Rough figures, taken from calculations and perturbed at random

Calculations on the first-neighbour pair formed by the Be-on-Ga substitution and one Be atom in place of a host Ga atom in zinc-blende GaAs with approximate HSE06 yield a pair binding energy at total charge -2 of -0.5 eV.

With approximate HSE06, we obtain for interstitial W atoms [+4] in TiO2 (anatase) a migration energy (in all three dimensions) of 2.35 eV.

Calculations on interstitial Br atoms, q = +1 in crystalline InGaZnO4, with Ga and Zn ordered in rows with approximate r2SCAN yield a migration barrier (along [0 1 0]) of 1.2 eV.

With approximate HSE06, we obtain for a complex of a carbon atom occupying an aluminum site and silicon substituting for aluminum in α-Al2O3 a ε(+2/+1) − E_V of 4.51 eV.

Calculations on the Cd_Ga-O_N complex in wurtzite GaN with approximate HSE06 yield a E_B (neutral) of 3.69 eV.

Calculations on the Si_Hf-Zr_Hf complex in polar orthorhombic HfO2 with approximate HSE06 yield a charge-conserving binding energy for Si_Hf(-2) + Zr_Hf(0) → Si_Hf–Zr_Hf(-2) of 0.37 eV.

With approximate r2SCAN, we obtain for substitutional Ga on the Zr sublattice diffusing with a Zr vacancy in ZrN (Fm-3m) (rock-salt) (remark: The lowest form has the vacancy as far from the guest as the definition allows, so they may repel, and be kept together only by the definition) a migration barrier (in all three dimensions) of 3.48 eV.

Calculations on Ni(i) with charge +1 in quartz-type GeO2 (unpaired electrons: 1) with approximate HSE06 yield a migration enthalpy (along [0 0 1]) of 0.47 eV.

With approximate HSE06, we obtain for F occupying one O site paired with one N atom in place of a host O atom at nearest-neighbour distance in rock-salt MgO a stabilization energy of the pair in F_O(+1) + N_O(+1) → F_O–N_O(+2) of -0.64 eV.

With approximate HSE06, we obtain for the H_i defect next to an interstitial H atom in diamond cubic Si (Fd-3m) a charge-neutral pair binding energy of 1.88 eV.

Calculations on a complex of Zn substituting for Al and Hf at a site normally held by Al at nearest-neighbour separation in wurtzite AlN with approximate HSE06 yield a binding energy (positive if they attract) (Hf_Al(+1) + Zn_Al(0) → Hf_Al–Zn_Al(+1)) of 0.5 eV.

Calculations on a nearest-neighbor pair of a missing N atom and Si in place of one B atom in cubic BN with approximate HSE06 (remark: v_N can rearrange into a lower defect) yield a binding energy, neutral complex from neutral partners of 5.77 eV.

With approximate HSE06, we obtain for an Al atom occupying a Ga site next to C on the O site in beta-Ga2O3 (C2/m) a ε(-1/-2) referenced to the valence band edge of 3.16 eV.

Calculations on the nearest-neighbour pair of the N_O substitutional defect and the F_O substitutional defect in HfZrO4 (Pc) (an ordered alloy) with approximate HSE06 yield a transition level above valence band (+4/+2) of 1.47 eV.

Calculations on a single Al atom replacing Si paired with a vacant N site at nearest-neighbour distance in beta-Si3N4 with approximate HSE06 yield a binding energy at E_F = the valence band's top of 1.64 eV.

With approximate HSE06, we obtain for a Si_Zn substitution beside substitutional Mg on the Zn sublattice in wurtzite ZnO a binding energy (Fermi level at the valence band's top) of 0.25 eV.

With approximate HSE06, we obtain for the nearest-neighbour configuration of the As vacancy and the Al vacancy in zinc-blende AlAs (F-43m) (remark: v_Al can rearrange into a lower defect) a binding energy (attraction positive) for v_Al(-1) + v_As(+1) → v_Al–v_As(0) of 2.12 eV.

With approximate HSE06, we obtain for substitutional Ga on the Si sublattice next to Zr on the Si site in α-quartz SiO2 a binding energy (positive if they attract) (Ga_Si(-1) + Zr_Si(0) → Ga_Si–Zr_Si(-1)) of -0.2 eV.

Calculations on substitutional Ti on the Si sublattice beside substitutional S on the C sublattice in 4H-SiC (P63mc) with approximate HSE06 yield an equilibrium binding energy at the conduction band's bottom of 1.68 eV.

With approximate HSE06, we obtain for the Nb_Sn substitutional defect next to Sb occupying one Sn site in rutile SnO2 a pair binding energy for a Fermi level at the valence band's top of -0.74 eV.

Calculations on a nearest-neighbor pair of magnesium in place of one indium atom and substitutional carbon on the phosphorus sublattice in zinc-blende InP with approximate HSE06 yield a -1/-2 level below the conduction band minimum of 0.67 eV.

With approximate r2SCAN, we obtain for the interstitial N atom in charge state +1 in CdTe (F-43m) (zinc-blende, unpaired electrons: 2) an activation energy for migration (in all three dimensions) of 0.77 eV.

Calculations on the Na_Sr-Nb_Ti complex in tetragonal SrTiO3 with approximate HSE06 (remark: sensitive to the host's soft mode; the perfect host can distort, which the reference lacks) yield a charge-neutral pair binding energy of 2.85 eV.

With approximate r2SCAN, we obtain for Cl in interstitial configuration in charge state -1 in zinc-blende ZnSe an activation energy for migration (in all three dimensions) of 1.08 eV.

Calculations on Al migration by the interstitial mechanism in C (Fd-3m) (diamond-cubic, charge +3) with approximate r2SCAN yield a kinetic barrier to long-range diffusion (in all three dimensions) of 1.94 eV.

With approximate HSE06, we obtain for a F atom at an interstitial site beside O substituting for F in fluorite CaF2 (remark: O_F–F_i(+2) has rearranged away from the named sites; O_F–F_i(+1) has rearranged away from the named sites) a E(+2/+1) − E_VBM of 0.71 eV.

Calculations on the Re-on-Mo substitution and a vacancy on the Mo sublattice on neighbouring sites in 2H-MoS2 with approximate HSE06 (remark: the donor level of Re_Mo is probably too deep) yield a binding energy (positive if they attract) (between neutral defects) of 1.74 eV.

With approximate HSE06, we obtain for C substituting for O in monoclinic ZrO2 (remark: C_O(+6) may not be converged; the host may rearrange around C_O(+4)) a transition level for +6/+4 relative to the VBM of 2.78 eV.

Calculations on interstitial Ti, q = +2 in BeO (wurtzite, unpaired electrons: 2) with approximate r2SCAN yield a migration barrier (within the (0 0 1) plane) of 1.23 eV.

With approximate r2SCAN, we obtain for S_O with a neighbouring V_O in the 0 charge state in HfSiO4 (I41/amd) (zircon-type) (remark: At the highest saddle the closed shell isn't the lowest electronic state) an activation energy for migration (in all three dimensions) of 4.3 eV.

With approximate HSE06, we obtain for Ca occupying one La site immediately neighbouring Hf on the Al sublattice in rhombohedral LaAlO3 (R-3c) a position of the +1/0 level above the VBM of 0.38 eV.